Predictions of a model fitted to DFT for real and hypothetical materials (not calculations):

According to ML-r2SCAN with HSE06 band edges, interstitial H (H_i) in Be1 Te1 in P63mc (in the growth that favours it most) (remark: further charges may be stable) has a formation energy with the Fermi level at midgap of 1.64 eV.
At the ML-r2SCAN with HSE06 band edges level, Sr substituting for Au (Sr_Au) in Au1 Ba1 F1 S1 in Cmme (in the growth that favours it most) (remark: further charges may be stable) shows a formation energy with the Fermi level at midgap of 2.59 eV.
According to ML-r2SCAN+rVV10 with HSE06 band edges, Au substituting for Ag (Au_Ag) in Ag1 Ga1 Se1 Te1 in Cc (in the growth that favours it most) (remark: further charges may be stable) has a formation energy with the Fermi level at midgap of 0.40 eV.
According to ML-r2SCAN+rVV10 with HSE06 band edges, Lu substituting for Sn (Lu_Sn) in As4 Be1 Cd1 Sn2 in I-4 (in the growth that favours it most) (remark: further charges may be stable) has a formation energy with the Fermi level at midgap of 1.65 eV.
At the ML model of the study of a defect (r2SCAN, against HSE06's band edges) level, interstitial He in Sc2SiO5 in P21/c (remark: further charges may be stable) shows a formation energy of the defect with the Fermi level at mid-gap, under growth conditions that favour it of 1.26 eV.
At the ML-r2SCAN with HSE06 band edges level, O vacancy in Ca2SrO3 in Imm2 (in the growth that favours it most) (remark: further charges may be stable) shows a formation energy with the Fermi level at midgap of -0.39 eV.
At the ML-r2SCAN with HSE06 band edges level, N substituting for S (N_S) in Ag1 Al1 S6 Te2 Zn6 in Cm (in the growth that favours it most) (remark: further charges may be stable) shows a formation energy with the Fermi level at midgap of 2.02 eV.
According to an ML model of the study of a defect (r2SCAN, against HSE06's band edges), interstitial N in Pr2O3 in P-3m1 (remark: further charges may be stable) has a formation energy of the defect with the Fermi level at mid-gap, under growth conditions that favour it of 4.74 eV.
According to ML-r2SCAN with HSE06 band edges, La on Hg's site in Cu2HgIn2S5 in Cm (in the growth that favours it most) (remark: further charges may be stable) has a formation energy with the Fermi level at midgap of 1.42 eV.
At the ML-r2SCAN with HSE06 band edges level, a Ta monovacancy (V_Ta) in Mg2 O6 Sc1 Ta1 in Fm-3m (in the growth that favours it most) (remark: further charges may be stable) shows a formation energy with the Fermi level at midgap of 4.45 eV.
At the ML-r2SCAN+rVV10 with HSE06 band edges level, Sn substituting for In (Sn_In) in In1 S3 Sc1 in Cmc21 (in the growth that favours it most) (remark: further charges may be stable) shows a formation energy with the Fermi level at midgap of 0.34 eV.
At the ML-r2SCAN with HSE06 band edges level, interstitial H (H_i) in Ba2 F6 O1 Ti1 in Cc (in the growth that favours it most) (remark: further charges may be stable) shows a formation energy with the Fermi level at midgap of -0.27 eV.
According to ML-r2SCAN with HSE06 band edges, W vacancy in MgWO4 in P2/c (in the growth that favours it most) (remark: further charges may be stable) has a formation energy with the Fermi level at midgap of 7.57 eV.
According to ML-r2SCAN with HSE06 band edges, Sn on In's site in InAl3As4 in P-43m (in the growth that favours it most) (remark: further charges may be stable) has a formation energy with the Fermi level at midgap of 0.10 eV.
According to ML-r2SCAN with HSE06 band edges, interstitial H (H_i) in Cu4 P8 Si1 in I41/a (in the growth that favours it most) (remark: further charges may be stable) has a formation energy with the Fermi level at midgap of 1.60 eV.
According to an ML model of the study of a defect (r2SCAN, against HSE06's band edges), interstitial Cr (Cr_i) in Al2 Mg3 N4 in C2/c (remark: further charges may be stable) has a formation energy of the defect with the Fermi level at mid-gap, under growth conditions that favour it of 3.27 eV.